{"compound": "BGaAs2", "space_group": "P-4m2", "method": "ML-r²SCAN", "non-SOC r2SCAN band gap [eV]": 0.81}
{"compound": "Bi4 O3 Sr9", "space_group": "I4mm", "method": "ML-r²SCAN", "non-SOC r2SCAN band gap [eV]": 1.11}
{"compound": "Ba2 Ca4 Ce3 O12", "space_group": "Pbam", "method": "ML-r²SCAN", "non-SOC r2SCAN band gap [eV]": 2.39}
{"compound": "N2 Zn1 Zr1", "space_group": "R-3m", "method": "ML-r²SCAN", "non-SOC r2SCAN band gap [eV]": 1.77}
{"compound": "In1 S2 Zn1", "space_group": "C2/m", "method": "ML-r²SCAN", "non-SOC r2SCAN band gap [eV]": 1.70}
{"compound": "Ag2 F1 H5 Na4", "space_group": "P2_1", "method": "ML-r²SCAN", "non-SOC r2SCAN band gap [eV]": 2.02}
{"compound": "Na2Zn3Cd3BiIO12", "space_group": "P-1", "method": "ML-r²SCAN", "non-SOC r2SCAN band gap [eV]": 1.49}
{"compound": "Cs2 I6 In1 Na3", "space_group": "Pmmn", "method": "ML-r²SCAN", "non-SOC r2SCAN band gap [eV]": 3.02}
{"compound": "Br2 Cs2 H4 Sn1", "space_group": "C2/m", "method": "ML-r²SCAN", "non-SOC r2SCAN band gap [eV]": 3.27}
{"compound": "O10 Pb1 Sb1 Sr5 Tl1", "space_group": "R3m", "method": "ML-r²SCAN", "non-SOC r2SCAN band gap [eV]": 2.36}
{"compound": "CaKScS3", "space_group": "Pnma", "method": "ML-r²SCAN", "non-SOC r2SCAN band gap [eV]": 2.28}
{"compound": "Al3 Cr2 H6 O14 Rb1", "space_group": "R-3m", "method": "ML-r²SCAN", "non-SOC r2SCAN band gap [eV]": 3.00}
{"compound": "C10H10Br2N2O2", "space_group": "P2_1", "method": "ML-r²SCAN", "non-SOC r2SCAN band gap [eV]": 3.26}
{"compound": "Ba2MgTe3", "space_group": "Pnma", "method": "ML-r²SCAN", "non-SOC r2SCAN band gap [eV]": 1.91}
{"compound": "Li1 N1 P1 Pa1", "space_group": "P4/nmm", "method": "ML-r²SCAN", "non-SOC r2SCAN band gap [eV]": 0.30}
{"compound": "Ga8 Gd7 O24 Tm1", "space_group": "Cm", "method": "ML-r²SCAN", "remark": "4f levels left out", "non-SOC r2SCAN band gap [eV]": 4.46}